Machine-learning estimates, not calculations

ML-predicted r²SCAN+rVV10 predicts that I4/mmm NbPd3(001) on Cmcm Pd3Te2(021) has a work of separation per unit area of 3.53 J/m2.
ML-predicted r²SCAN+rVV10 predicts that I4/mmm In(110) on Pm-3m PdCu3(100) has a work of separation per unit area of 2.53 J/m2.
ML-predicted r²SCAN+rVV10 gives a chalcopyrite-type CuPN2(110)/orthorhombic Sr2SnS4(010) junction a work of separation per unit area of 0.72 J/m2.
ML-predicted r²SCAN+rVV10 gives a fcc Co(111)/orthorhombic As2O5(110) junction (remark: this method failed a lab check: work of separation) a work of separation per unit area of 1.76 J/m2.
ML-predicted r²SCAN+rVV10 gives a bct Pa(101)/hexagonal ZrNi3(0001) junction a work of separation per unit area of 4.33 J/m2.
ML-predicted r²SCAN+rVV10 predicts that Im-3m Mo(110) on C2/m Ni3Sn4(100) has a work of separation per unit area of 3.62 J/m2.
ML-predicted r²SCAN+rVV10 predicts that an orthorhombic InS(100)/rhombohedral Ba3Nb2O8(01-12) junction has a work of separation per unit area of 0.51 J/m2.
ML-predicted r²SCAN+rVV10 predicts that the Al(111)/C(111) (diamond type) interface (remark: this method failed its lab check) has an interface separation energy of 0.78 J/m2.
ML-predicted r²SCAN+rVV10 predicts that Im-3m W(110) on R-3 CaPtF6(12-32) (remark: this method failed a lab check: work of separation) has a work of separation per unit area of 3.17 J/m2.
ML-predicted r²SCAN+rVV10 gives a hexagonal Re(10-10)/tetragonal Ta2B(001) junction a work of separation per unit area of 5.79 J/m2.
ML-predicted r²SCAN+rVV10 predicts that Pm-3m TiRe(100) on Pm-3m Pd3Sn(111) has a work of separation per unit area of 3.85 J/m2.
ML-predicted r²SCAN+rVV10 gives an orthorhombic TiSi(110)/body-centered tetragonal In(110) junction a work of separation per unit area of 1.66 J/m2.
ML-predicted r²SCAN+rVV10 predicts that Im-3m V(110) on P63/mmc Nb2GaC(10-10) has a work of separation per unit area of 3.31 J/m2.
ML-predicted r²SCAN+rVV10 predicts that a tetragonal MoO2(100)/CsCl-type ThTe(111) junction has a work of separation per unit area of 3.05 J/m2.
ML-predicted r²SCAN+rVV10 predicts that a C40 NbGe2(10-10)/orthorhombic HfSi(001) junction has a work of separation per unit area of 2.89 J/m2.
ML-predicted r²SCAN+rVV10 predicts that Cmc21 Mg2PN3(100) on I4122 CdAs2(110) has a work of separation per unit area of 0.9 J/m2.
ML-predicted r²SCAN+rVV10 predicts that a rutile RuO2(100)/fcc Au(100) junction has a work of separation per unit area of 1.03 J/m2.
ML-predicted r²SCAN+rVV10 gives a hexagonal K3Bi(0001)/zircon-type CaCrO4(110) junction a work of separation per unit area of 0.73 J/m2.
ML-predicted r²SCAN+rVV10 predicts that a cubic Nb3Ge(100)/orthorhombic Hf3AlN(021) junction has a work of separation per unit area of 3.85 J/m2.
ML-predicted r²SCAN+rVV10 predicts that an orthorhombic PtGeSe(010)/cubic SrO(100) junction has a work of separation per unit area of 0.46 J/m2.
ML-predicted r²SCAN+rVV10 predicts that Fd-3m PrPt2(100) on Im-3m Li(100) has a work of separation per unit area of 2.28 J/m2.
ML-predicted r²SCAN+rVV10 gives a tetragonal WSi2(001)/tetragonal CoPt(100) junction a work of separation per unit area of 4.57 J/m2.
ML-predicted r²SCAN+rVV10 gives a hexagonal Ti2InN(10-10)/hexagonal Nb2GaC(10-10) junction a work of separation per unit area of 4.14 J/m2.
ML-predicted r²SCAN+rVV10 predicts that a cubic CsF(100)/stannite Cu2CdGeTe4(001) junction has a work of separation per unit area of 0.36 J/m2.
ML-predicted r²SCAN+rVV10 predicts that a skutterudite IrSb3(110)/rhombohedral KErTe2(10-14) junction has a work of separation per unit area of 0.76 J/m2.
ML-predicted r²SCAN+rVV10 gives Fm-3m Rh(111) on P63/mcm Hf5Ge3(0001) a work of separation per unit area of 4.52 J/m2.
ML-predicted r²SCAN+rVV10 gives I41/amd YSi2(103) on Fm-3m Rh(111) a work of separation per unit area of 4 J/m2.
ML-predicted r²SCAN+rVV10 predicts that a cubic Ta3Al2C(110)/L21 Co2FeAl(110) junction has a work of separation per unit area of 3.84 J/m2.
ML-predicted r²SCAN+rVV10 gives Im-3m Na(100) on Fm-3m TiN(100) a work of separation per unit area of 0.57 J/m2.
ML-predicted r²SCAN+rVV10 predicts that an α-Ti3SiC2(0001)/rhombohedral Ba2NF(01-12) junction (remark: this method failed a lab check: work of separation) has a work of separation per unit area of 0.93 J/m2.
ML-predicted r²SCAN+rVV10 gives P63/mmc MnSb(10-10) on Fd-3m Gd2Ti2O7(110) (remark: this method failed a lab check: work of separation) a work of separation per unit area of 0.56 J/m2.
ML-predicted r²SCAN+rVV10 predicts that a ZrSi2-type HfGe2(021)/rock-salt LiF(100) junction (remark: this method failed a lab check: work of separation) has a work of separation per unit area of 0.26 J/m2.